Predictions of a model fitted to DFT for known or invented materials

ML-r²SCAN+rVV10 gives rhombohedral SrPuCl6 [R-3, rhombohedral] a hole mass of 7.6 m0.

ML-r2SCAN predicts that monoclinic ordered Ba1.8Sr1.2HgIrO6 [C2/c, monoclinic] has a hole mass of 7.1 m0.

ML-r2SCAN gives monoclinic GaSbF6 [C2/m, monoclinic] a hole mass of 1.55 m0.

ML-r²SCAN+rVV10 gives monoclinic AgMg2GaS4 [Pc, monoclinic] a hole mass of 2.19 m0.